crystal  space group  functional  hole mass (along c) [m_e]
CsMoF6  P4/mnc  ML-r²SCAN+U  21.3
ZnNiPd2O6  Cmmm  ML-r²SCAN+U  1.06
Sc6UO12  R-3  ML-r2SCAN  4.1
La3O4Br  Cmcm  ML-r2SCAN  3.3
Li2HfO(P2O7)  P212121  ML-r2SCAN  17.7
CsK2CaI2Br3  P4/nmm  ML-r²SCAN+rVV10  6.3
Sr9P4S15  R3m  ML-r²SCAN+rVV10  4.0
Sr3Sn2MoO9  C2/m  ML-r²SCAN+U  6.5
cadmium titanate (CdTiO3)  I4/mcm  ML-r2SCAN  1.60
V4SiHg4W2O20  Imm2  ML-r²SCAN+rVV10  6.8
LiMgRhI3Br3  P-6m2  ML-r2SCAN  3.4
BaTc2O8  R-3  ML-r2SCAN  9.8
ordered AgIn0.5Al0.5Te2  I-4  ML-r²SCAN+rVV10  0.37
LiMg2AlO4  Pmc21  ML-r2SCAN  5.0
TlInUCl6  P-31c  ML-r²SCAN+U  3.5
Ba2SrMg6P6  I4/mmm  ML-r2SCAN  0.58
C14H14Hf8NiO2  Cc  ML-r²SCAN+rVV10  2.87
CaThNb2O8  C2  ML-r2SCAN  3.3
SrMn(MoO4)2  R-3  ML-r²SCAN+U  13.5
Ag2Co2TiS6  C2/m  ML-r2SCAN  0.99
RbLi2PO4  Cm  ML-r²SCAN+rVV10  5.8
Y2Hf7Ge15O47  P42/mnm  ML-r2SCAN  4.4
Sr2La2MgMnO8  C2/m  ML-r²SCAN+U  1.86
Cs10Te3I6N3F  P-6m2  ML-r2SCAN  7.4